formula & space group & system & theory & remark & result \\
\hline
Cd₃PCl₃ & Pm, monoclinic & (101) surface & ML-r2SCAN & - & VBM depth below vacuum 6.24 eV \\
GaMgBaGe₂ & I-4m2, tetragonal & - & ML-r2SCAN & - & G-modulus 24.6 GPa \\
CuPd (110)/CaO (001) (rock salt structure) stack & - & - & ML-r²SCAN+rVV10 & this method failed a lab check & interfacial work of separation 1.11 J m⁻² \\
Bi₂Ni₃Dy & Pmmn, orthorhombic & - & ML-r2SCAN & - & formation energy -0.26 eV per atom \\
amorphous Sb91Ta9 oxynitride with 9% N & - & - & ML-r2SCAN & a learned potential made the glass & estimated bandgap with tail states 2.34 eV \\
InAlAs (In content 18.75%)–In₀.₃₁₂₅Al₀.₆₈₇₅As₀.₃₁₂₅P₀.₆₈₇₅ heterointerface grown on In₀.₅₆₂₅Ga₀.₄₃₇₅P(110) & - & - & ML-HSE06 with spin–orbit coupling & this method failed a lab check & conduction band step from In₀.₁₈₇₅Al₀.₈₁₂₅As to In₀.₃₁₂₅Al₀.₆₈₇₅As₀.₃₁₂₅P₀.₆₈₇₅ -0.03 eV \\
Ta₂O₅ & C2/c, monoclinic & - & ML-r2SCAN & - & optical dielectric constant 5.06 \\
Ge2WO7 & P1 & - & ML-r2SCAN & - & ion-clamped dielectric constant (r²SCAN) 3.91 \\